Surrogate-model predictions

{"formula": "4H-SiC", "case": "I_Si-Mg_Si", "xc": "surrogate HSE06", "pair binding energy for I_Si^{2+} + Mg_Si^{2-} → (I_Si-Mg_Si)^{0} (isolated defects minus complex) [eV]": 1.93}
{"formula": "m-ZrO2", "case": "W_Zr-H_i", "xc": "estimated HSE06", "pair binding energy for W_Zr^{-} + H_i^{-} + e⁻ → (W_Zr-H_i)^{3-} (isolated defects minus complex) [eV]": 0.11}
{"formula": "Al2O3", "sg": "C2/m", "case": "Mo migration by the interstitial mechanism, θ-phase, charge +6", "xc": "ML-estimated r2SCAN", "migration barrier [eV]": 2.37}
{"formula": "bixbyite In2O3", "sg": "Ia-3", "case": "Si on In's site next to interstitial Ni", "xc": "ML-HSE06", "pair binding energy for Si_In^{+} + Ni_i^{+} → (Si_In-Ni_i)^{2+} (isolated defects minus complex) [eV]": 0.21}
{"formula": "β-Ga2O3", "sg": "C2/m, #12", "case": "V_O-F_i", "xc": "ML-predicted HSE06", "pair binding energy for V_O^{0} + F_i^{-} → (V_O-F_i)^{-} (isolated defects minus complex) [eV]": 0.73}
{"formula": "AlN", "sg": "P63mc", "case": "Pd migration by the interstitial mechanism, wurtzite, charge +1", "xc": "ML-r2SCAN", "migration barrier [eV]": 1.08}
{"formula": "m-HfO2", "case": "Br_O-Lu_Hf", "xc": "ML-HSE06", "remark": "shallow levels aren't counted", "E(-/2-) - E_VBM [eV]": 5.4}
{"formula": "h-BN", "case": "Mg_B-V_N", "xc": "ML-estimated HSE06", "pair binding energy for Mg_B^{0} + V_N^{+} → (Mg_B-V_N)^{+} (isolated defects minus complex) [eV]": 3.79}
{"formula": "α-Ge", "case": "Bi_Ge-Br_Ge", "xc": "surrogate HSE06", "pair binding energy for Fermi level at the conduction band minimum (isolated defects minus complex) [eV]": 1.12}
{"formula": "hexagonal La2O3", "case": "Al_La-Be_La", "xc": "ML-estimated HSE06", "remark": "shallow levels aren't counted", "E(-/3-) - E_VBM [eV]": 4.95}
{"formula": "zinc blende GaSb", "case": "Ca_Ga-Mn_i", "xc": "ML-HSE06", "pair binding energy for neutral pair from neutral constituents (isolated defects minus complex) [eV]": 0.94}
{"formula": "diamond cubic Si", "sg": "Fd-3m, #227", "case": "substitutional vanadium paired with interstitial Ni", "xc": "estimated HSE06", "pair binding energy for vanadium_Si^{-} + Ni_i^{0} → (vanadium_Si-Ni_i)^{-} (isolated defects minus complex) [eV]": 0.3}
{"formula": "hexagonal GaN", "case": "Al_Ga-N_Ga", "xc": "ML-HSE06", "pair binding energy for Fermi level at the valence band maximum (isolated defects minus complex) [eV]": 0.07}
{"formula": "ordered Hf0.5Zr0.5O2", "sg": "Pc, #7", "case": "V_Zr-Be_i, ordered alloy", "xc": "ML-estimated HSE06", "pair binding energy for neutral pair from neutral constituents (isolated defects minus complex) [eV]": 8.26}
{"formula": "alpha-quartz SiO2", "sg": "P3221", "case": "Si on O's site next to Zn on Si's site", "xc": "ML-HSE06", "pair binding energy for Si_O^{0} + Zn_Si^{2-} → (Si_O-Zn_Si)^{2-} (isolated defects minus complex) [eV]": 0.95}
{"formula": "ZrSiO4", "sg": "I41/amd", "case": "I on O's site next to Ta on Si's site", "xc": "ML-HSE06", "pair binding energy for I_O^{+} + Ta_Si^{0} → (I_O-Ta_Si)^{+} (isolated defects minus complex) [eV]": 0.82}
{"formula": "α-quartz GeO2", "sg": "P3121", "case": "Si on Ge's site next to interstitial Cu", "xc": "surrogate HSE06", "pair binding energy for Si_Ge^{0} + Cu_i^{2+} → (Si_Ge-Cu_i)^{2+} (isolated defects minus complex) [eV]": 0.03}
{"formula": "bcc Ta", "case": "Li–vacancy pair moving on the Ta sublattice", "xc": "ML-r2SCAN", "migration barrier [eV]": 0.8}
{"formula": "ZnTe", "sg": "F-43m", "case": "C migration by the interstitial mechanism, zinc-blende, charge 0", "xc": "ML-estimated r2SCAN", "migration barrier [eV]": 0.62}
{"formula": "beta-Si3N4", "sg": "P63/m, #176", "case": "P_N-Se_N", "xc": "surrogate HSE06", "remark": "shallow levels aren't counted", "E_CBM - E(-/3-) [eV]": 0.12}
{"formula": "zinc blende InP", "sg": "F-43m, #216", "case": "Be_In-Ga_P", "xc": "ML-predicted HSE06", "remark": "shallow levels aren't counted", "E(-/2-) - E_VBM [eV]": 1.29}